Machine-learning estimates for possibly hypothetical materials (not first-principles results).

crystal & space group & theory & mean acoustic wave velocity [km/s] \\
\hline
rhombohedral Sc$_{8}$Ti$_{4}$CoNi$_{2}$B$_{18}$ & R3m, #160 & ML-r²SCAN & 6.47 \\
hexagonal Ti$_{4}$AlSiC$_{2}$ & P$\bar{6}$m2, #187 & ML-r²SCAN & 6.06 \\
tetragonal CaZnNF & P4/nmm, #129 & ML-r²SCAN & 3.70 \\
Nb8SiGeSe16 & P1 & ML-r²SCAN & 2.70 \\
orthorhombic BeCo$_{2}$O$_{4}$ & Pnma, #62 & ML-r2SCAN+U & 5.81 \\
La5AlGe2 & I4/mcm & ML-r²SCAN & 2.20 \\
cubic TiScPtGa & F$\bar{4}$3m, #216 & ML-r²SCAN & 2.23 \\
monoclinic La$_{8}$Ru$_{2}$In & C2/m, #12 & ML-r²SCAN & 1.61 \\
Bi3SbS6 & P21/m & ML-r2SCAN+rVV10 & 1.58 \\
hexagonal Er$_{2}$Pd$_{12}$P$_{7}$ & P$\bar{6}$, #174 & ML-r²SCAN & 2.38 \\
orthorhombic Pt$_{3}$As$_{2}$ & Ibam, #72 & ML-r²SCAN & 2.05 \\
hexagonal Hf$_{3}$Ru$_{2}$Os & P6$_{3}$/m, #176 & ML-r²SCAN & 2.99 \\
monoclinic CaCr(PGa$_{4}$)$_{2}$ & C2/m, #12 & ML-r2SCAN+U & 3.04 \\
tetragonal Nb$_{4}$Pd$_{5}$Al & P4/mmm, #123 & ML-r²SCAN & 3.26 \\
tetragonal RhTiAl$_{2}$ & P4/mmm, #123 & ML-r²SCAN & 4.32 \\
trigonal Ca$_{2}$Mg$_{5}$Hg$_{5}$As$_{8}$ & P$\bar{3}$m1, #164 & ML-r²SCAN & 2.25 \\
triclinic Y$_{2}$Ge$_{3}$Te$_{4}$Se$_{6}$ & P1, #1 & ML-r2SCAN+rVV10 & 1.85 \\
orthorhombic MgNi$_{6}$In$_{6}$ & Immm, #71 & ML-r²SCAN & 2.75 \\
orthorhombic RhPtZn & Pnma, #62 & ML-r²SCAN & 2.62 \\
LaTeCl & Pnma & ML-r2SCAN+rVV10 & 2.55 \\
hexagonal Ti$_{3}$NiPdIn$_{3}$ & P$\bar{6}$, #174 & ML-r²SCAN & 3.00 \\
Rb2TlBO3 & P213 & ML-r²SCAN & 1.61 \\
trigonal LiGe$_{2}$As$_{3}$ & P3m1, #156 & ML-r2SCAN+rVV10 & 2.51 \\
triclinic Zn$_{8}$In$_{10}$NiPt & P$\bar{1}$, #2 & ML-r²SCAN & 1.89 \\